Estimates, from a fitted model

# ML-estimated lattice constant c [ångströms]; ML-estimated bulk modulus [gigapascals]
NaAgS (space group P4/nmm, tetragonal): 5.68 44.5
RbRu2 (space group P6_3/mmc, hexagonal): 7.89 62
SrCuNi (space group P63/mmc): 9.89 53
AlMoS2O9 (space group P4/ncc, tetragonal): 9.65 24.8
Nd3Y2Zn2N3 (space group I4/mmm): 15.53 95
LuAl2Nb5 (space group I4/mmm, tetragonal): 7.47 140
NdMn1.85Co0.15Si2 (space group I4/mmm, tetragonal): 11.31 105
HoSi2Au2 (space group I4/mmm, tetragonal): 10.57 123
Ce2GeSi2Ir (space group P6_3/mmc, hexagonal): 6.99 102
Cr5Ir3 (space group I4/mcm, tetragonal): 6.37 258
KZnAsO4 (space group R-3): 12.56 41.0
BaTiN2 (space group P4/nmm): 7.41 103
Ag2Mo9Se11 (space group R-3, rhombohedral): 11.78 54
Cu0.08Ag0.92NO3 (space group R3c, rhombohedral): 13.70 25.6
Zr5Al2C5 (space group P4/ncc, tetragonal): 19.78 170
TbMn6Ag6 (space group P6/mmm, hexagonal): 5.92 86
Tl4SiS3 (space group I4/mcm, tetragonal): 9.41 24.7
Ge4Cu4C4IPb4O28 (space group I4/m, tetragonal): 7.46 57
Ta3Nd3Co2O14 (space group R-3m): 14.16 154
K2RbTbAs2O8 (space group P-3m1, trigonal): 9.99 49.4
Y3TmGa4O12 (space group R32, rhombohedral): 10.48 181
AgYb3F10 (space group P6_3mc, hexagonal): 8.80 84
Mn0.94Li0.06Te (space group P63/mmc): 8.57 38.4
Zr0.6Mn0.4 (space group P6_3/mmc, hexagonal): 7.69 109
Ti4GeC3 (space group P63/mmc): 17.65 194
La2MoAl4Ge2 (space group I4/mmm, tetragonal): 15.01 85
MgAgSeF (space group P4/nmm): 9.65 68
GdB4Ru4 (space group I4_1/acd, tetragonal): 8.87 245
EuSi1.6Ge0.4Au2 (space group I4/mmm, tetragonal): 11.09 96
Lu0.32Sc0.68FeO3 (space group P6_3cm, hexagonal): 12.26 176
Ta1.8Nb0.2N0.985 (space group P-3m1): 6.72 290
NdRh3B4O12 (space group R32, rhombohedral): 10.90 176